Calculated results with some random noise added

crystal  space group  system  theory  remark  result
4H-silicon carbide  -  Al hopping between interstitial positions, +1 charge state  approximate hybrid DFT (HSE06)  -  E_mig within the (0 0 1) plane 1.36 eV
C  Fd-3m  Fe migration by the interstitial mechanism, diamond-cubic, charge +1, unpaired electrons: 1  approximate DFT (r2SCAN)  -  migration barrier for 3D diffusion 1.64 eV
ZnTe (zinc telluride)  -  B hopping between interstitial positions, -1 charge state  approximate DFT (r2SCAN)  -  migration barrier for 3D diffusion 0.84 eV
β-gallium oxide  -  Al hopping between interstitial positions, +3 charge state  approximate DFT (r2SCAN)  -  migration energy along [0 0 1] 0.15 eV
bulk 2H-tungsten disulfide  -  Fe hopping between interstitial positions, +1 charge state, unpaired electrons: 3  approximate DFT (r2SCAN)  -  E_mig within the (0 0 1) plane 0.41 eV
BAs  F-43m  Si migration by the interstitial mechanism, zinc-blende, charge 0  approximate hybrid DFT (HSE06)  -  migration barrier for 3D diffusion 1.68 eV
rhombohedral yttrium oxyfluoride  -  migration of the B_Y–v_Y pair, -3 charge state  approximate DFT (r2SCAN)  The lowest form's or the saddle's largest moves, in the smaller cell and then in HSE06, add up to over 0.8 Å, so HSE06's value is less sure  E_mig within the (0 0 1) plane 2.78 eV
β-silicon nitride  -  Fe hopping between interstitial positions, +1 charge state, unpaired electrons: 3  approximate DFT (r2SCAN)  -  migration energy along [0 0 1] 0.36 eV
GaN (gallium nitride)  -  Na hopping between interstitial positions, +1 charge state  approximate DFT (r2SCAN)  -  migration energy along [0 0 1] 2.23 eV
Si (silicon)  -  Sn hopping between interstitial positions, +2 charge state  approximate DFT (r2SCAN)  -  migration barrier for 3D diffusion 1.13 eV
anatase titanium dioxide  -  migration of the Y_Ti–v_Ti pair, -5 charge state  approximate DFT (r2SCAN)  The guest and the vacancy have formal charges of one sign, so they may repel, and be kept together only by the definition  migration energy along [0 1 0] 1.85 eV
BN  F-43m  F migration by the interstitial mechanism, zinc-blende, charge +1  approximate DFT (r2SCAN)  r2SCAN's barrier changed by +0.38 eV from the smaller supercell to the larger, so it may not be converged in the cell's size  migration barrier for 3D diffusion 2.25 eV
rhombohedral lithium tantalate  -  Sb hopping between interstitial positions, +3 charge state  approximate DFT (r2SCAN)  -  E_mig within the (0 0 1) plane 4.46 eV
AlAs (aluminum arsenide)  -  migration of the Ga_Al–v_Al pair, -3 charge state  approximate DFT (r2SCAN)  -  migration barrier for 3D diffusion 2.1 eV
WSe2  P63/mmc  As migration by the interstitial mechanism, bulk 2H, charge +1, unpaired electrons: 2  approximate DFT (r2SCAN)  r2SCAN's barrier changed by -0.17 eV from the smaller supercell to the larger, so it may not be converged in the cell's size  E_mig within the (0 0 1) plane 0.4 eV
hexagonal lanthanum oxide  -  B hopping between interstitial positions, -1 charge state, unpaired electrons: 2  approximate hybrid DFT (HSE06)  If the spin changes on the way, to 0 unpaired electrons, the barrier in r2SCAN could be as low as 1.32 eV; If the spin changes on the way, to 0 unpaired electrons, the barrier in HSE06 could be as low as 1.39 eV  E_mig within the (0 0 1) plane 2.1 eV